Rough figures, taken from calculations and perturbed at random

Crystal, Symmetry, System, Method, Complex binding energy with E_F at mid-gap [eV]
monoclinic HfO2, P21/c, complex of Ta substituting for Hf and one Sn atom in place of a host Hf atom at nearest-neighbour separation, approximate HSE06, 0.45